Estimates, from a fitted model

# ML-estimated highest phonon frequency [cm-1]; ML-estimated ΔH_f [eV per atom]; ML-estimated Debye θ [K]; ML-estimated atomic volume [Å³]
SbS: 302, -0.27, 200, 25
ErYO3: 625, -3.93, 450, 14.3
YCo2PH2O6: 1950, -2.10, 450, 10.9
CoTe2N2Cl: 997, 0.03, 210, 22
TbO6: 1292, -1.16, 250, 14.5
Fe2.71Ti0.29O4: 687, -1.85, 530, 10.5
CaIr0.17Pt0.83O3: 667, -1.81, 380, 11.5
Y4O3: 433, -2.71, 420, 16.7
K2LiRhI6 (R-3m, #166): 256, -1.05, 120, 36
Cu3Sn2O7: 690, -1.36, 450, 11.1
BaCd2S3: 295, -1.34, 230, 26
RbAgB2: 1454, 0.14, 220, 23
Nb3N5 (Imm2): 799, -0.97, 610, 10.7
K3GaP2: 356, -0.57, 230, 30
LiHC2N2: 3295, -0.07, 210, 14.7
RbGa(NH2)4: 3341, -0.36, 340, 10.7